hexagonal C₇Sn₅Zr₄ [#194] | ML-r2SCAN+rVV10 | localised surface plasmon Q factor (−ε_1/ε_2) for 633 nm light 0.05
orthorhombic HfNiZn₂ [#63] | ML-DFT-r2SCAN | localised surface plasmon Q factor (−ε_1/ε_2) for 633 nm light 0.07
tetragonal LaSc₄Sn₅ [#123] | ML-DFT-r2SCAN | localised surface plasmon Q factor (−ε_1/ε_2) for 633 nm light 0.06
monoclinic CoMg₃Y [#11] | ML-DFT-r2SCAN | localised surface plasmon Q factor (−ε_1/ε_2) for 633 nm light 0.38
orthorhombic AuIrSr₆ [#66] | ML-r2SCAN+rVV10 | localised surface plasmon Q factor (−ε_1/ε_2) for 633 nm light 0.66
cubic Fe₂Pt₃Ti₉Zn₆ [#216] | ML-DFT-r2SCAN | localised surface plasmon Q factor (−ε_1/ε_2) for 633 nm light 0.03
LaMg8Al4 [I4/mmm] | ML-DFT-r2SCAN | localised surface plasmon Q factor (−ε_1/ε_2) for 633 nm light 0.86
monoclinic La₂ScY₂Zr [#12] | ML-DFT-r2SCAN | localised surface plasmon Q factor (−ε_1/ε_2) for 633 nm light 0.32
orthorhombic Ag₂Mg₃Si [#65] | ML-DFT-r2SCAN | localised surface plasmon Q factor (−ε_1/ε_2) for 633 nm light 1.05
Y3Mg2Ir [P-3m1] | ML-DFT-r2SCAN | localised surface plasmon Q factor (−ε_1/ε_2) for 633 nm light 0.11
orthorhombic As₂AuPd₅ [#71] | ML-DFT-r2SCAN | localised surface plasmon Q factor (−ε_1/ε_2) for 633 nm light 0.38
monoclinic Al₂Au₁₀Hf₂Pd₁₈Zn₃ [#12] | ML-DFT-r2SCAN | localised surface plasmon Q factor (−ε_1/ε_2) for 633 nm light 0.19
Y2PdIrTl4 [Amm2] | ML-DFT-r2SCAN | localised surface plasmon Q factor (−ε_1/ε_2) for 633 nm light 0.06
hexagonal B₂Nd₃Ni₁₃ [#191] | ML-DFT-r2SCAN | localised surface plasmon Q factor (−ε_1/ε_2) for 633 nm light 0.23
tetragonal Ir₂Pd₅Sr₂ [#123] | ML-DFT-r2SCAN | localised surface plasmon Q factor (−ε_1/ε_2) for 633 nm light 0.17
tetragonal AlS₄Y₅ [#87] | ML-DFT-r2SCAN | localised surface plasmon Q factor (−ε_1/ε_2) for 633 nm light 0.09
hexagonal Rh₆Sb₄Sr [#187] | ML-DFT-r2SCAN | localised surface plasmon Q factor (−ε_1/ε_2) for 633 nm light 0.00
cubic NiSr₂Ti₆ [#225] | ML-DFT-r2SCAN | localised surface plasmon Q factor (−ε_1/ε_2) for 633 nm light 0.11
trigonal Ag₃Ga₂Sc₄ [#164] | ML-DFT-r2SCAN | localised surface plasmon Q factor (−ε_1/ε_2) for 633 nm light 0.16
tetragonal MgRuSc₂ [#107] | ML-DFT-r2SCAN | localised surface plasmon Q factor (−ε_1/ε_2) for 633 nm light 0.04
La2Ir5Zn5 [Cmmm] | ML-DFT-r2SCAN | localised surface plasmon Q factor (−ε_1/ε_2) for 633 nm light 0.38
tetragonal PPtSiZn [#129] | ML-DFT-r2SCAN | localised surface plasmon Q factor (−ε_1/ε_2) for 633 nm light 0.06
orthorhombic Au₂NiPt₂ [#71] | ML-DFT-r2SCAN | localised surface plasmon Q factor (−ε_1/ε_2) for 633 nm light 0.66
cubic Co₃FeGa₂Ge₂ [#224] | ML-DFT-r2SCAN | localised surface plasmon Q factor (−ε_1/ε_2) for 633 nm light 0.05